According to ML-r2SCAN+rVV10, trigonal RbKPuCl6 (P-31c, no. 163) has an electron density-of-states effective mass of 17.6 m0.

According to ML-r2SCAN+rVV10, Ru(0001) on TiO2(110) (rutile structure) has an interlayer distance at the interface of 1.78 Å.

At the ML-r²SCAN level, orthorhombic LaZn6Ga3Ag8 (Cmmm, no. 65) shows a CIE L* of 86.8.

According to ML-r²SCAN, trigonal PtGaSi2 (P-3m1, no. 164) has an imaginary dielectric function ε2 (interband only) at 2 eV of 16.5.

According to ML-r²SCAN, PdCo5Pt6 (P21/m) has a V/N of 13.7 A^3/atom.

At the ML-r2SCAN+rVV10 level, cubic ZnCrBi4S2 (F-43m, no. 216) shows a ratio of absorption cross-section to particle volume for a small sphere suspended in water at wavelengths of 400 to 700 nm of 13.2 μm²/μm³.

At the ML-r²SCAN level, orthorhombic Mn3Pt13 (Amm2, no. 38) shows a net spin moment of 0.002 Bohr magnetons per atom.

At the ML-r²SCAN level, tetragonal Na2ZnNiO4 (P4cc, no. 103) shows a transverse speed of sound of 3.42 km s⁻¹.

At the ML-r²SCAN level, monoclinic SbFeS4 (Cm, no. 8) shows a stiffness coefficient c11 of 75 GPa.

According to ML-r²SCAN, tetragonal BeCaSn2As4 (I-4, no. 82) has a maximum harvesting FOM (e31,f)²/(ε_0ε_r) of 1.10 GPa.

At the ML-r2SCAN and HSE06 level, rhombohedral Y3IrO6 (R-3, no. 148) shows an IIR of the strongest band of 1927 km/mol.

According to ML-r²SCAN, trigonal CsBaB3O6 (P321, no. 150) has a me* (∥ ab) of 0.63 m0.

At the ML-r²SCAN level, cubic PtIn3 (Pm-3m, no. 221) shows a vm of 1.74 km s⁻¹.

At the ML-r2SCAN+rVV10 level, trigonal Zr3PdCl7 (P3m1, no. 156) shows a hole mass parallel to the c-axis of 12.0 m0.

According to ML-r²SCAN, orthorhombic BaAuGa (Imm2, no. 44) has a transverse speed of sound of 1.45 km s⁻¹.

At the ML-r2SCAN+U and HSE06 level, triclinic Sr3La2Ta2Fe3O16 (P1, no. 1) shows a birefringence δ of 0.148.

According to ML-r²SCAN, the (112) orthorhombic Sc7Se surface (Cmcm, no. 63) has a directionally averaged tensile surface stress of 0.75 N/m.

At the ML-r²SCAN level, hexagonal Ti2CGa (P63/mmc, no. 194) shows a stiffness coefficient c44 of 111.1 GPa.

At the ML-r²SCAN level, orthorhombic Zr21Nb4Al21C10 (Fmmm, no. 69) shows an imaginary dielectric function ε2 (interband only) at 1.5 eV of 27.2.

According to ML-r2SCAN shifted to the HSE06 gap, orthorhombic BaSrGeAs2P (I212121, no. 24) has a birefringence (λ = 589 nm) of 0.63.

At the ML-r²SCAN level, hexagonal Rb2GdF6 (P-62m, no. 189) shows a CIE L* of 30.0.

According to ML-r²SCAN, tetragonal Pt4RhMn3 (P4/mmm, no. 123) (remark: probably metallic, and in good metals electrons carry most of the heat) has a glass limit of κ_lat of 0.89 W m-1 K-1.

At the ML-r²SCAN level, orthorhombic La2CuGe4 (Cmcm, no. 63) shows an average interband ε₂ between 800 and 2500 nm of 36.4.

According to ML-r2SCAN+rVV10 with HSE06 band edges, Pca21 ZrO2(100) on F-43m GaP(110) has a conduction-band edge of ZrO2 above that of GaP of -0.05 eV.